A machine-learned model estimated all of the following values to approximate the stated functional; they are not calculations or measurements. Some random noise has been added.

In the case of an interstitial Zn atom and the Pd_Ti substitutional defect side by side in anatase TiO2, the defect binding energy (pair and separate parts all uncharged, positive means bound) from ML-estimated HSE06 is about 3.8 eV.
Note on the 1NN complex of Pd at an interstitial site with interstitial Ti in rutile TiO2 (remark: all defects neutral): pair binding energy with ML-estimated HSE06 is about 0.10 eV.
The binding energy (drop in energy from two distant neutral defects to one neutral pair) that ML-estimated HSE06 assigns to the Fe-on-Sr substitution in the first coordination shell of substitutional Bi on the Sr site in tetragonal SrTiO3 is 0.3 eV.
Within ML-estimated HSE06, the pairing energy (isolated neutral defects minus neutral pair, positive if bound) for the Y-on-Al substitution and Sn substituting for Al side by side in α-Al2O3 comes to 0.6 eV.
ML-estimated HSE06 | a defect pair in GaP with interstitial Ti next to substitutional Zn on the Ga site | pair dissociation energy (energy needed to split the neutral pair into isolated neutral defects) | 2.4 eV
Modelling Re on the Si sublattice immediately neighbouring the Ni interstitial in hafnon, HfSiO4 with ML-estimated HSE06, one finds that the complex binding energy (sum of the two neutral formation energies minus that of the neutral pair) is 5.25 eV.
For the first-neighbour pair formed by P at a site normally held by N and a vacancy left by a missing N atom in GaN, we find the ML-estimated HSE06 pair binding energy (neutral charge states, negative if unbound) to be 0.5 eV.
Our ML-estimated HSE06 estimate of the association energy (energy released on pairing, with all species neutral) for an extra Nb atom between lattice sites directly beside an interstitial Na atom in orthorhombic Si2N2O is about 0.88 eV.
In ML-estimated HSE06, the binding energy (cost of moving the two defects far apart, all species neutral) associated with an extra Zn atom between lattice sites paired with a single Pd interstitial at nearest-neighbour distance in zinc-blende ZnSe is about 1.1 eV.
Next is an interstitial H atom immediately neighbouring interstitial H in rutile SnO2, where ML-estimated HSE06 puts the pair dissociation energy (energy needed to split the neutral pair into isolated neutral defects) at about 1.35 eV.
For the nearest-neighbour pair of interstitial Ni and one Zn atom in an interstitial position in GaSb, the neutral binding energy (referenced to the two isolated neutral defects, positive if pairing is favoured) expected from ML-estimated HSE06 is 0.69 eV.
When a pair of adjacent defects in SiC (F-43m) comprising the Ni_i defect and Li at an interstitial site is treated with ML-estimated HSE06, the binding energy (drop in energy from two distant neutral defects to one neutral pair) is about 1.10 eV.
Evaluating the pairing energy (isolated neutral defects minus neutral pair, positive if bound) for Sb at a site normally held by La and one S atom in place of a host O atom in adjacent positions in the rhombohedral LaAlO3 lattice with ML-estimated HSE06 gives about 0.58 eV.
Note that the ML-estimated HSE06 defect binding energy (pair and separate parts all uncharged, positive means bound) for S substituting for O adjacent to a vacancy on the O sublattice in anatase TiO2 is about 0.6 eV.
Checked the ML-estimated HSE06 pairwise binding energy for a single F atom replacing O with one Na atom in an interstitial position as its nearest neighbour in quartz-type GeO2 (remark: all defects neutral) and got 0.5 eV.
